Values estimated by a neural network

Within ML-r2SCAN meta-GGA, La2YZn3Ga4 (P-4m2) is found to have an elastic stiffness C33 of 113 GPa.